A fitted model's guesses for known or invented materials (not first-principles results).

| compound | functional | remark | Young's modulus [GPa] |
|---|---|---|---|
| glassy B0.54Ta0.46O1.96 | ML-r2SCAN+rVV10 | a learned potential made the glass | 65 |
| glassy B66W34 | ML-DFT (r2SCAN) | a learned potential made the glass; the modulus is about 15% above a fully relaxed glass's | 297 |
| a-Mn7W68Zr25 | ML-DFT (r2SCAN) | a learned potential made the glass; the modulus is about 15% above a fully relaxed glass's | 145 |
| amorphous Fe47P39B14 | ML-DFT (r2SCAN) | a learned potential made the glass; the modulus is about 15% above a fully relaxed glass's | 156 |
| glassy Mg0.54Hf0.34Si0.12O1.46 | ML-r2SCAN+rVV10 | a learned potential made the glass | 131 |
| melt-quenched amorphous SiO2-Ta2O5 (molar ratio 76.5:23.5) | ML-r2SCAN+rVV10 | a learned potential made the glass | 70 |
| glassy In0.62Zn0.3W0.08O1.47 | ML-r2SCAN+rVV10 | a learned potential made the glass | 99 |
| glassy Al0.68Bi0.32O1.5 | ML-r2SCAN+rVV10 | a learned potential made the glass | 97 |